compound  space group  functional  ε<sub>elec</sub> from r2SCAN
Y<sub>3</sub>TaO<sub>7</sub>  #20  ML-DFT (r2SCAN)  4.2